ML-r²SCAN+rVV10 predicts that a-Nb$_{0.91}$Si$_{0.09}$O$_{2.455}$ (remark: a learned potential made the glass) has a formation energy of -2.8 eV/atom.

ML-r²SCAN predicts that La$_{2}$Sb on top of Si(110) has an interface energy of 0.0 J/m².

ML-HSE06 with spin–orbit coupling gives the In$_{0.5625}$Ga$_{0.4375}$As$_{0.5625}$Sb$_{0.4375}$/In$_{0.875}$Al$_{0.125}$As$_{0.8125}$P$_{0.1875}$ heterojunction, strained to InP (001) (remark: this method failed a lab check) a hole barrier from the first layer into the second of 0.6 eV.

ML-r²SCAN+rVV10 with HSE06 band edges predicts that the SnTe(111)/TlErS$_{2}$(0001) heterojunction (remark: 4f levels left out) has a valence offset (film less substrate) of 0.6 eV.